- gallium nitride [P6_3mc], Se_N center: ML-r2SCAN (remark: further charges may be stable) transition level ε(+/0) measured from the VBM 3.14 eV
- β-strontium imide, Ac_Sr center: ML-r²SCAN with HSE06 band edges (remark: further charges may be stable) transition level ε(+/0) measured from the VBM 3.18 eV
- BaSrCe2O6 [P2_1/m], O_i center: ML-r²SCAN with HSE06 band edges (remark: further charges may be stable) transition level ε(+/0) measured from the VBM 0.79 eV
- Mg2B24C [P-4n2], vanadium incorporated on the C sublattice: ML-r²SCAN with HSE06 band edges (remark: further charges may be stable) transition level ε(+/0) measured from the VBM 1.11 eV
- MgFe2GeN4 [I-42m], Ge_Fe center: ML-r²SCAN with HSE06 band edges (remark: further charges may be stable) transition level ε(+/0) measured from the VBM 2.56 eV
- Zr2SeS3 [C2/m], Ag_Se center: ML-DD-RSH-CAM (remark: further charges may be stable) transition level ε(+/0) measured from the VBM 1.37 eV
- Sc3Ge6N11 [P4bm], Ge_N center: ML-DD-RSH-CAM (remark: further charges may be stable) transition level ε(+/0) measured from the VBM 2.18 eV
- C10H13BiI2O2 [C2/c], Sr_H center: ML-r²SCAN+rVV10 with HSE06 band edges (remark: further charges may be stable) transition level ε(+/0) measured from the VBM 2.24 eV
- Sr2MgAs2 [Cmc2_1], Al_Mg center: ML-HSE06 (remark: further charges may be stable) transition level ε(+/0) measured from the VBM 1.81 eV
- Al2S3 [I41/amd], O on S's site: ML-HSE06 (remark: further charges may be stable) transition level ε(+/0) measured from the VBM 0.15 eV
- MgSn2Te3 [Cc], Ga_Mg center: ML-HSE06 (remark: further charges may be stable) transition level ε(+/0) measured from the VBM 0.75 eV
- Ca2TiO4 [Pnma], Sm_Ca center: ML-HSE06 (remark: further charges may be stable; 4f levels left out) transition level ε(+/0) measured from the VBM 4.79 eV